# ML estimates for known or invented materials (not calculations)

According to ML-r2SCAN+rVV10, rock salt-structured TaN (001) with a Pd (001) overlayer (remark: this method failed a lab check) has a work of separation W$_{sep}$ of 3.72 J m⁻².

At the ML-r2SCAN+rVV10 level, CuPd(110) on OsB2(110) (ruthenium diboride structure) (remark: this method failed a lab check) shows a work of separation W$_{sep}$ of 3.73 J m⁻².

At the ML-r2SCAN+rVV10 level, YAlO$_{3}$ (010) with a Ni (001) overlayer (remark: this method failed a lab check) shows a work of separation W$_{sep}$ of 2.36 J m⁻².

At the ML-r2SCAN+rVV10 level, Zr-terminated ZrB$_{2}$ (0001) with a Pt (001) overlayer (remark: this method failed a lab check) shows a work of separation W$_{sep}$ of 6.20 J m⁻².

According to ML-r2SCAN+rVV10, LiGaO$_{2}$ (010) with a Li (110) overlayer (remark: this method failed a lab check) has a work of separation W$_{sep}$ of 1.77 J m⁻².

According to ML-r2SCAN+rVV10, Al$_{2}$SiO$_{5}$ (101) with a Rh (001) overlayer (remark: this method failed a lab check) has a work of separation W$_{sep}$ of 1.11 J m⁻².

According to ML-r2SCAN+rVV10, TiN (110) with a Fe (110) overlayer (remark: this method failed a lab check) has a work of separation W$_{sep}$ of 3.72 J m⁻².

At the ML-r2SCAN+rVV10 level, rutile-structured TiO$_{2}$ (110) with a Mg (0001) overlayer (remark: this method failed a lab check) shows a work of separation W$_{sep}$ of 2.04 J m⁻².

At the ML-r2SCAN+rVV10 level, LaAlO$_{3}$ (11−20) with a Rh (111) overlayer (remark: this method failed a lab check) shows a work of separation W$_{sep}$ of 1.49 J m⁻².

At the ML-r2SCAN+rVV10 level, AlN (11−20) with a CoAl (110) overlayer (remark: this method failed a lab check) shows a work of separation W$_{sep}$ of 2.12 J m⁻².

At the ML-r2SCAN+rVV10 level, Mo(110) on SrMoO4(001) (scheelite structure) (remark: this method failed a lab check) shows a work of separation W$_{sep}$ of 1.56 J m⁻².

At the ML-r2SCAN+rVV10 level, Hf-terminated SrHfO$_{3}$ (101) with a Pb (001) overlayer (remark: this method failed a lab check) shows a work of separation W$_{sep}$ of 0.58 J m⁻².

According to ML-r2SCAN+rVV10, BaF$_{2}$ (111) with an AgMg (110) overlayer (remark: this method failed a lab check) has a work of separation W$_{sep}$ of 0.56 J m⁻².

At the ML-r2SCAN+rVV10 level, Al-terminated Ti$_{2}$AlC (0001) with an Al (001) overlayer (remark: this method failed a lab check) shows a work of separation W$_{sep}$ of 2.20 J m⁻².

According to ML-r2SCAN+rVV10, Mo(110) on NbSi2(0001) (C40 structure) (remark: this method failed a lab check) has a work of separation W$_{sep}$ of 5.03 J m⁻².

According to ML-r2SCAN+rVV10, Ta$_{2}$Si (112) with a Tl (0001) overlayer (remark: this method failed a lab check) has a work of separation W$_{sep}$ of 1.79 J m⁻².

According to ML-r2SCAN+rVV10, Cd(0001) on TaSi2(0001) (C40 structure) (remark: this method failed a lab check) has a work of separation W$_{sep}$ of 1.76 J m⁻².

According to ML-r2SCAN+rVV10, Ti-terminated CaTiO$_{3}$ (010) with an Al$_{3}$Sc (111) overlayer (remark: this method failed a lab check) has a work of separation W$_{sep}$ of 1.47 J m⁻².

According to ML-r2SCAN+rVV10, Li$_{2}$O (111) with a Ce (111) overlayer (remark: this method failed a lab check) has a work of separation W$_{sep}$ of 0.61 J m⁻².

According to ML-r2SCAN+rVV10, Cd(0001) on SrF2(110) (fluorite structure) (remark: this method failed a lab check) has a work of separation W$_{sep}$ of 0.40 J m⁻².

At the ML-r2SCAN+rVV10 level, Mg-terminated KMgF$_{3}$ (001) with a Re (0001) overlayer (remark: this method failed a lab check) shows a work of separation W$_{sep}$ of 0.55 J m⁻².

At the ML-r2SCAN+rVV10 level, C54-structured TiSi$_{2}$ (001) with an Au (111) overlayer (remark: this method failed a lab check) shows a work of separation W$_{sep}$ of 2.60 J m⁻².

According to ML-r2SCAN+rVV10, C-terminated W$_{2}$C (110) with a Cd (0001) overlayer (remark: this method failed a lab check) has a work of separation W$_{sep}$ of 1.52 J m⁻².

At the ML-r2SCAN+rVV10 level, Pb(001) on Ti-ended TiB2(0001) (aluminium diboride structure) (remark: this method failed a lab check) shows a work of separation W$_{sep}$ of 2.74 J m⁻².